A fitted model's guesses for possibly hypothetical materials (not simulated directly):

According to ML-r²SCAN, the YAlCrIr(2 1 -1) surface (C2/m, monoclinic) has a work function Φ of 3.63 eV.
At the ML-r²SCAN level, Y2AuAl8 (P4/mmm) shows a predicted Eg of 0.00 eV.
At the ML-r²SCAN+rVV10 level, EuThBr6 (Pmma) shows a valence-band hole effective mass of 36 mₑ.
According to ML-r²SCAN+rVV10, AsTe2 (Cmcm, orthorhombic) has a predicted Eg of 0.00 eV.
According to ML-r²SCAN+D3, melt-quenched amorphous Al46Te30Se16S8 (remark: a learned potential made the glass) has a predicted energy gap excluding band tails of 1.98 eV.
At the ML-r²SCAN with HSE06 band edges level, a film of PdSb on Ge (001) (remark: this method failed a lab check) shows a Schottky barrier Φn of 0.64 eV.
At the ML-r²SCAN level, Nd3Ga4Si2Ni7Pt8 (I4/mmm) shows a bulk resistivity at room temperature of 30.7 μΩ cm.
At the ML-r²SCAN level, strontium chloride fluoride (SrClF) (P4/nmm, tetragonal) shows a static dielectric constant of 8.0.